Estimates, from a fitted model

For each compound: ML-estimated lattice parameter [Å]; ML-estimated formation energy [eV/atom]; ML-estimated coefficient of thermal conductivity [W/(cm K)]
Pr4Dy2As5 (P-3m1, no. 164) 5.201 -1.60 0.087
K2Rh6Se6 (P63/m, no. 176) 9.16 -0.53 0.0467
MgGd4Pt (F-43m, no. 216) 12.97 -0.57 0.0128
KAgCl3 (I4/mmm) 6.90 -1.21 0.070
PrInNi (P-62m, no. 189) 7.56 -0.50 0.096
SmAl0.525Fe0.525Ge0.96 (I41md, no. 109) 5.983 -0.67 0.0186
LaMnSi3 (P63/mmc, no. 194) 4.929 -0.56 0.095
Bi2CaEu2F4S4 (I4/mmm, no. 139) 4.152 -2.43 0.0153
Cu2Ge2Ti (I4/mmm, no. 139) 3.999 -0.31 0.123
CeGa2Ge2 (P-3m1, no. 164) 4.217 -0.52 0.182
Fe0.76Co0.24Ca (P4/mmm, no. 123) 4.315 0.10 0.133
AgRh2Se3.73Te0.27 (Fd-3m, no. 227) 10.35 -0.40 0.0157
Zn7As6 (R-3m, no. 166) 7.74 -0.21 0.0184
EuPtO (P63mc) 4.835 -2.11 0.0271
BaNd2CdO5 (I4/mcm) 7.26 -3.02 0.0171
HfFeN2 (P63/mmc, no. 194) 3.237 -1.13 0.101
TbTe2Ag (R-3m, no. 166) 6.62 -1.04 0.0091
PrPb3O4 (Pm-3n, no. 223) 6.62 -1.86 0.0168
PrCoSbO (P4/nmm, no. 129) 4.159 -1.72 0.068
Fe2In0.3Sn0.7C (P63/mmc, no. 194) 4.084 0.05 0.079
CsPb2Cl2.09Br2.91 (I4/mcm, no. 140) 7.93 -1.36 0.00326
Cu0.87Mn3Co0.13N0.88 (Pm-3m, no. 221) 3.879 -0.24 0.104
Mn2NiSb (F-43m, no. 216) 5.853 -0.24 0.146
Li2FeCuC6O6 (Fm-3m, no. 225) 8.47 -0.92 0.0318
GdCu3Al3.5S3.5 (R-3c, no. 167) 5.747 -0.84 0.063
Pb4Re2CoO12 (R-3m, no. 166) 5.465 -1.46 0.0118
Ti0.4Ta0.6WC2 (Fm-3m, no. 225) 4.011 -0.48 0.222
HoGa2Fe2 (I4/mmm, no. 139) 4.221 -0.39 0.107
BaGa (I41/acd, no. 142) 6.304 -0.44 0.0315
Rb2SnF6 (P-3m1, no. 164) 5.845 -2.98 0.0232
GdIrIn5 (P4/mmm) 4.604 -0.47 0.363
CePt3S4 (Pm-3n, no. 223) 6.50 -0.98 0.0361